Estimates, from a fitted model

Each compound, then its ML-estimated band-gap energy [eV]
Sm1.46Sc0.54O3, 5.06
Ba3Ho2(SbS4)4, 2.10
La2Bi0.4Hg0.6CuS5, 1.74
CaMn1.7Ni0.3Sb2, 0.45
Cu2BrO3, 1.71
Cs2CuAsSe4, 1.36
AlRbS2, 4.57
Lu0.2Yb0.8VO4, 3.72
Fe2Ba3O5F2, 2.37
FeGa2, 0.34
ZnS0.06Te0.94, 2.21
PbRb2GeBr6, 2.06
Rb0.43Cs0.57PbI3, 1.96
PrZnP0.2As0.8O, 1.79
In1.36Ag0.5Se2.64, 1.16
La5P2S9F3, 2.74
Ca0.9Pr0.1Cd2P2, 1.54
PS0.89Te0.11, 2.36
Rb0.94Cs0.06NaO, 3.05
BiRbAs2O7, 3.40
Sn2LiN3, 2.04
RbB5H2O9, 6.33
Y2Se3O12, 5.10
CaMgPF, 2.40
Ga4LiLaTe8, 1.06
Li2Pt0.28Hf0.72O3, 2.87
Li2Zn3Si2O8, 5.23
La0.95Eu0.05V3O9, 2.75
BeSb2S4, 1.85
NiI1.88Br0.12, 2.03
SrZnGeS4, 3.44
CsCuSeF (P4/nmm), 1.51